Rough figures, taken from calculations and perturbed at random.

In approximate HSE06, the binding energy Eb for Be_Ga^{0} + Sc_Ga^{0} ⇌ (Be_Ga-Sc_Ga)^{0} (energy cost of separating the pair) associated with gallium-site beryllium neighboring gallium-site scandium in wurtzite gallium nitride is about -0.19 eV.
The ΔEc (YSF relative to MoTe2) that approximate r²SCAN+rVV10 with HSE06 band edges assigns to the P6_3/mmc YSF(0001)/P6_3/mmc MoTe2(0001) interface is about 1.0 eV.
The ΔEv (WTeS relative to PtTe2) for a bilayer with PtTe2 on top of WTeS (remark: this method failed a lab check: barrier for holes), according to approximate r²SCAN+rVV10 with HSE06 band edges, is about -0.86 eV.
If approximate PBE0 is used for zinc-site magnesium neighboring a zinc vacancy in wurtzite zinc oxide, the resulting binding energy Eb for Mg_Zn^{0} + V_Zn^{1-} ⇌ (Mg_Zn-V_Zn)^{1-} (energy cost of separating the pair) is about -0.15 eV.
At the approximate r²SCAN level, the Gibbs free energy of grain boundary segregation for Ca in Ag at 400 K is -0.40 eV.
Estimated metastable acceptor level (0/1−) below Ec for nitrogen-site fluorine neighboring gallium-site zinc in wurtzite gallium nitride (approximate HSE06): about 0.5 eV.
As for a bilayer with PbFI on top of GeH, the ΔEc (PbFI relative to GeH) with approximate r²SCAN+rVV10 with HSE06 band edges comes out at about -1.2 eV.
Based on approximate r²SCAN (Ansatz, unrelaxed), the segregation energy ΔE_seg vs. bulk for Ga for Si in plane 3 (site 1, with 4 Si as neighbours) at a contact of amorphous Co0.50Si0.50 on Si, sample 3 is estimated at -0.25 eV.
Method: approximate r²SCAN; property: dopant segregation energy (interface minus Si bulk); structure: substitutional S on the Si site at the GaP/Si(001) interface (sheet concentration of 0.84×10¹⁴ atoms/cm²); value: about -0.3 eV.
For La on Hf's site next to interstitial F in monoclinic HfO2 (P21/c) (remark: the host may rearrange around La_Hf–F_i(0); the host may rearrange around F_i(0); F_i can rearrange into a lower defect), approximate HSE06 gives the binding energy Eb for neutral defects (energy cost of separating the pair) as about 2.57 eV.
In approximate HSE06, the metastable donor level (1+/0) above Ev associated with Sn on Ge's site next to interstitial H in diamond-cubic Ge (Fd-3m) is 0.82 eV.
At the approximate r²SCAN level, the maximum saddle-point energy of jumps in which the solute moves for zinc-vacancy-assisted migration of zinc-site tin in zinc blende ZnSe (q = 0) is 1.4 eV.
Within approximate r²SCAN, the migration energy (Em) parallel to [0 0 1] for phosphorus hopping between interstitial positions in β-silicon nitride (q = +1) comes to 0.16 eV.
With approximate r²SCAN+rVV10 with HSE06 band edges, the ΔEv (PdS2 relative to GeI2) for a bilayer with GeI2 on top of PdS2 (remark: this method failed a lab check: barrier for holes) is about 0.2 eV.
